All results below come from a machine-learned surrogate that estimates what the named method would give; none is a calculation or measurement. Some random noise has been added.

Within estimated DFT-HSE06, the E_b (positive means attraction) for neutral pair from neutral constituents for interstitial Cr next to interstitial W in diamond-cubic Ge (Fd-3m) comes to 1.60 eV.
Next is Zn occupying one Ge site at the buried interface of zirconium monosilicide (FeB type)-covered germanium(111) (remark: an idealized interface), where estimated DFT-r2SCAN puts the segregation energy (negative when the best interface site is more stable than a site inside the semiconductor) at -0.9 eV.
When the N interstitial trapped by a vacancy decorated with two Te on adjacent substitutional sites in germanium (remark: all defects neutral) is treated with estimated DFT-HSE06, the binding energy of the added interstitial is 2.2 eV.
For a pair made of a Mg dopant on an Al site and a Ta dopant on an Al site in alpha-Al2O3, the pair binding energy (neutral pair from neutral constituents, positive if bound) at the estimated DFT-HSE06 level of theory is about 7.1 eV.
Checked the estimated DFT-HSE06 pairing energy (isolated neutral defects minus neutral pair, positive if bound) for the first-neighbour pair formed by an adsorbed Au atom and a single Nb adatom in 1L-MoTe₂ and got 2.4 eV.
Within estimated DFT-HSE06, the binding energy of the added interstitial for the defect in Ge made by adding an interstitial Hf atom to a vacancy decorated with four Sb on adjacent substitutional sites (remark: all defects neutral) comes to 1.3 eV.
If you need the best-site segregation energy for a single Nb interstitial at the Ti₃Cu₄/silicon(001) interface (remark: an idealized interface), estimated DFT-r2SCAN gives -1.8 eV.
For reference, the estimated DFT-r2SCAN interfacial dopant segregation energy for B at an interstitial site at the interface between tantalum and silicon(001) (remark: an idealized interface) is -4.0 eV.
We report the estimated DFT-r2SCAN relaxed work of separation for tin(100) bonded to β-gallia-type alumina(100) with 8.2e14 Ti atoms per square centimetre in between (remark: not checked against measurements) as 0.28 J m-2.
The estimated DFT-HSE06 value of the interstitial trapping energy for the Sc interstitial held at the dopant-decorated vacancy Te4V in diamond cubic elemental silicon (remark: all defects neutral) is 0.3 eV.
What does estimated DFT-HSE06 give for the binding energy (positive if they attract) (between neutral defects) of chlorine substituting for oxygen adjacent to zirconium in an interstitial position in ceria (cerium(IV) oxide) (Fm-3m, no. 225)? 0.3 eV.
Using estimated DFT-r2SCAN, we find that the relaxed film-substrate work of separation for the tin(100)/calcium fluoride (111) interface with 1/2 ML of B (remark: not checked against measurements) is about 0.03 J m-2.
